Machine-learning estimates, not calculations

monoclinic HfO2, Br_O substitution next to a W atom occupying a Hf site by ML-estimated HSE06 (remark: shallow levels aren't counted) → +2/+1 level, VBM-referenced 3.08 eV
diamond, 1NN complex of the N-on-C substitution with Cu at an interstitial site by ML-HSE06 (remark: shallow levels aren't counted) → energy of the +1/0 transition below the conduction band bottom 3.5 eV
β-Si3N4 in P63/m, nearest-neighbor pair of a K atom at an interstitial site and an Al atom occupying a Si site by ML-HSE06 → binding energy (positive if they attract) (Al_Si(-1) + K_i(-1) → Al_Si–K_i(-2)) -0.17 eV
cubic In2O3, substitutional Te on the O site and one H atom in an interstitial position side by side by ML-estimated HSE06 → complex binding energy for total charge +7 -1.57 eV
wurtzite AlN in P63mc, nearest-neighbor pair of Zn replacing an Al atom and a W atom occupying an Al site by ML-predicted HSE06 → pair binding energy at total charge 0 0.6 eV
zinc-blende GaAs, In on Ga's site next to Ti on Ga's site by ML-estimated HSE06 (remark: shallow levels aren't counted) → +1/0 level relative to the VBM 0.68 eV
zinc-blende CdTe in F-43m, complex of an iodine atom occupying a tellurium site and indium on the cadmium site by ML-estimated HSE06 (remark: shallow levels aren't counted) → +2/0 thermodynamic level (from VBM) 1.37 eV
4H-SiC, 1NN complex of the Bi_Si substitutional defect with one C atom in an interstitial position by estimated HSE06 (remark: shallow levels aren't counted) → ε(+1/0) above the valence band maximum 1.76 eV